# Approximate values from a learned model (not first-principles results)

With ML-r²SCAN, we obtain for amorphous SiO$_2$/HfO$_2$ with a mixed-oxide dipole layer (75% Ce, 25% Be) (remark: a learned potential made the glass; this method failed a lab check; the HfO2 is largely crystalline) a ΔV$_{th}$ of -0.424 V. With ML-r²SCAN, we obtain for monoclinic Zn$_9$Cu$_8$SnIr$_2$ (space group C2/m) a formation energy of -0.10 eV/atom. Calculations on Ge as a dilute alloying solute in omega-Hf with ML-r²SCAN yield a solution energy E$_{sol}$ (elemental solute reference) of -0.61 eV. With ML-r²SCAN+rVV10, we obtain for monoclinic Sc$_3$SiSe$_2$ (space group C2/c) a predicted E$_{gap}$ of 0.00 eV. Calculations on triclinic NaAgH$_5$C$_{10}$N$_3$O$_4$ (space group P-1) with ML-r²SCAN+rVV10 yield a CBM effective mass of 5.2 m_e. With ML-r²SCAN with HSE06's shift, we obtain for melt-quenched amorphous Ga$_{0.53}$Sc$_{0.19}$Al$_{0.17}$Y$_{0.11}$O$_{0.797}$N$_{0.468}$ (remark: a learned potential made the glass; this method failed a lab check) a predicted Tauc optical gap of 3.52 eV. Calculations on strontium tungstate (001) (I4$_1$/a) on bismuth tetratitanate (100) (C2/c) with ML-r²SCAN+rVV10 (remark: this method failed a lab check) yield a work of separation of 0.57 J m-2. Calculations on the a-Lu$_{0.6}$B$_{0.4}$O$_{1.5}$/4H-SiC insulator-semiconductor interface with ML-r²SCAN with hybrid band edges (remark: a learned potential made the glass; this method failed a lab check) yield an electron tunneling barrier of 1.09 eV. With ML-r²SCAN, we obtain for a neutral vacancy on the S sublattice in cubic Ga$_4$GeS$_4$ (space group Pa-3) (S-rich regime) an energy of formation of 2.93 eV. With ML-r²SCAN+rVV10, we obtain for the zinc (0001)–molybdenum diboride (10−14) interface (remark: this method failed a lab check) a work of separation of 2.09 J m-2. Calculations on amorphous Fe72P18B10 with ML-r²SCAN (remark: a learned potential made the glass; the modulus is about 15% above a fully relaxed glass's) yield an elastic modulus of 157 GPa. With ML-r²SCAN, we obtain for Re$_3$Os/a-SiO$_2$ (remark: a learned potential made the glass; this method failed a lab check) an effective work function of the metal on the dielectric of 4.36 eV. With ML-r²SCAN+rVV10, we obtain for triclinic Cs$_2$PuI$_2$Br$_4$ (space group P1) a m$_h$ of 2.71 m_e. With ML-r²SCAN, we obtain for rhombohedral Si$_2$NiSb (space group R-3m) a plasma energy ħω_p of 5.77 eV. With an ML model of the study of adsorption in HSE06 (starting from r²SCAN's structures), we obtain for an orthorhombic ZnTa$_2$O$_6$(010) slab (space group Imm2) a hydrogen adsorption energy calculated with the HSE06 hybrid functional of 0.39 eV. With ML-GGA-PBEsol, we obtain for rhombohedral Al$_4$Ga$_4$Cu$_3$GeSb$_{12}$ (space group R3m) a shear modulus μ of 23.1 GPa. Calculations on the (011) surface of Hf2Pd4Ga3 (space group Cmce) with ML-r²SCAN yield a WF of 4.43 eV. Calculations on Mg$_3$NF$_3$ (100) (Pm-3m) on copper indium sulfide (110) (I-42d) with ML-r²SCAN+rVV10 (remark: this method failed a lab check) yield a work of separation of 0.67 J m-2. With ML-r²SCAN, we obtain for Nb$_4$N$_5$/zinc oxide (000-1) an interface energy E$_{int}$ of -0.62 J m-2. With ML-r²SCAN+rVV10 with HSE06 band edges, we obtain for a vacancy on the H sublattice in monoclinic S$_{15}$H$_{13}$Cl (space group Cc) (remark: further charges may be stable) an ε(-1/0) − E$_v$ of 2.13 eV. With ML-r²SCAN and r²SCAN+rVV10, we obtain for C10H24CdCl2N4Te2 (space group P-1) an ε$_s$ of 4.95. Calculations on a tetragonal Pt$_4$In(120) slab (space group P4/m) with an ML model of the study of adsorption in HSE06 (starting from r²SCAN's structures) yield a sulfur adsorption energy calculated with the HSE06 hybrid functional of -1.61 eV. Calculations on monoclinic Ag$_3$Bi$_3$Se$_2$SF$_6$ (space group P2$_1$/c) with ML-r²SCAN yield a formation energy of -1.46 eV/atom. Calculations on orthorhombic Ba$_2$RuB$_6$ (space group Pbam) with ML-r²SCAN yield an incompressibility of 108 GPa. Calculations on Sn3Pt on amorphous ZrO2 with 7 O/nm² between them with ML-r²SCAN (remark: a learned potential made the glass) yield an ideal work of separation with unrelaxed surfaces of 2.67 J m-2. With ML-r²SCAN+D3, we obtain for melt-quenched amorphous Ge$_{32}$Al$_{18}$Se$_{50}$ (remark: a learned potential made the glass) a formation energy per atom (ΔE$_f$) of -0.42 eV/atom. Calculations on tetragonal La$_3$Ru$_2$Ga$_2$N$_3$ (space group I4/mmm) with ML-r²SCAN yield a predicted E$_{gap}$ of 0.00 eV. With an ML model of a dielectric-dependent hybrid + spin-orbit coupling, we obtain for a β-Al$_{0.75}$In$_{0.25}$GaO$_3$/β-(Al$_{0.75}$In$_{0.25}$)$_2$O$_3$ heterostructure grown on β-Ga$_2$O$_3$(001) (remark: this method failed a lab check) a barrier height for electrons going from β-Al$_{0.75}$In$_{0.25}$GaO$_3$ to β-Al$_{1.5}$In$_{0.5}$O$_3$ of 0.37 eV. With ML-r²SCAN, we obtain for a-Co$_{43}$Ni$_{20}$Nb$_{28}$W$_9$ (remark: a learned potential made the glass; the modulus is about 15% above a fully relaxed glass's) an elastic modulus of 153 GPa. Calculations on interstitial Se in BaZn3Se4 (space group I-42m) (in the growth that favours it most) with ML-r²SCAN with HSE06 band edges (remark: further charges may be stable) yield a defect formation energy E^f for a mid-gap Fermi level of 1.05 eV. With ML-r²SCAN, we obtain for Al as a dilute alloying solute in fcc Ge a solution energy E$_{sol}$ (elemental solute reference) of 0.20 eV. Calculations on the thallium (0001)–Al-terminated Ti$_2$AlN (0001) interface with ML-r²SCAN+rVV10 (remark: this method failed a lab check) yield a work of separation of 1.26 J m-2.